ML-r2SCAN meta-GGA gives triclinic Cs2Sc(HPO3)2Cl (P-1, no. 2) an E_ZPE of 97 meV atom⁻¹.
ML-r2SCAN+rVV10 predicts that R-3m CuInO2(01-12) on Fm-3m PbSe(100) has a shortest interatomic distance across the interface of 2.6 Å.